According to ML-r²SCAN, Li<sub>4</sub>Pm<sub>2</sub>TlAl (No. 166) (remark: 4f levels left out) has a predicted band gap E<sub>g</sub> of 0.00 eV. According to ML-r²SCAN, MnCu<sub>2</sub>Ir (No. 225) has a predicted band gap E<sub>g</sub> of 0.00 eV. According to ML-r²SCAN, Pd<sub>2</sub>Ag<sub>3</sub>Au<sub>4</sub> (No. 12) has a predicted band gap E<sub>g</sub> of 0.00 eV. According to ML-TASK, SrAgSbS<sub>3</sub> (No. 11) has a predicted band gap E<sub>g</sub> of 1.70 eV.